| compound | theory | remark | result |
|---|---|---|---|
| junction between In0.3125Ga0.6875As0.3125Sb0.6875 and In0.9375Ga0.0625As0.1875P0.8125 grown on GaSb(001) | ML-HSE06 with spin–orbit coupling | this method failed a lab check | conduction band offset Ec(In0.9375Ga0.0625As0.1875P0.8125) − Ec(In0.3125Ga0.6875As0.3125Sb0.6875) -0.11 eV |
| junction between In0.3125Ga0.6875As0.4375P0.125Sb0.4375 and InAs1−xPx (x = 0.4375) grown on InP0.875Sb0.125(001) | ML-HSE06 with spin–orbit coupling | this method failed a lab check | conduction band offset Ec(InAs0.5625P0.4375) − Ec(In0.3125Ga0.6875As0.4375P0.125Sb0.4375) -0.25 eV |
| junction between ZnxCd1−xSe (x = 0.875) and Zn0.5625Mg0.4375S0.3125Se0.5Te0.1875 grown on GaSb(001) | ML-HSE06 with spin–orbit coupling | this method failed a lab check | conduction band offset Ec(Zn0.5625Mg0.4375S0.3125Se0.5Te0.1875) − Ec(Zn0.875Cd0.125Se) 0.41 eV |
| junction between Al0.75Ga0.25As0.5625Sb0.4375 and InxAl1−xAs (x = 0.3125) grown on GaP0.5625Sb0.4375(001) | ML-HSE06 with spin–orbit coupling | this method failed a lab check | conduction band offset Ec(In0.3125Al0.6875As) − Ec(Al0.75Ga0.25As0.5625Sb0.4375) -0.01 eV |
| junction between In0.4375Al0.125Ga0.4375P and Si1−xGex (x = 0.15625) grown on Ge(110) | ML-HSE06 with spin–orbit coupling | this method failed a lab check | conduction band offset Ec(Si0.84375Ge0.15625) − Ec(In0.4375Al0.125Ga0.4375P) -0.58 eV |
| junction between germanium and Al0.125Ga0.875As0.9375P0.0625 grown on GaAs(001) | ML-HSE06 with spin–orbit coupling | this method failed a lab check | conduction band offset Ec(Al0.125Ga0.875As0.9375P0.0625) − Ec(Ge) 0.09 eV |
| GaSb/In0.25Ga0.75As0.5625Sb0.4375 on In0.125Ga0.875Sb(001) | ML-HSE06 with spin–orbit coupling | this method failed a lab check | conduction band offset Ec(In0.25Ga0.75As0.5625Sb0.4375) − Ec(GaSb) -0.52 eV |
| junction between AlxGa1−xP (x = 0.8125) and Al0.3125Ga0.6875As0.4375Sb0.5625 grown on Al0.75Ga0.25P(001) | ML-HSE06 with spin–orbit coupling | this method failed a lab check | conduction band offset Ec(Al0.3125Ga0.6875As0.4375Sb0.5625) − Ec(Al0.8125Ga0.1875P) 0.16 eV |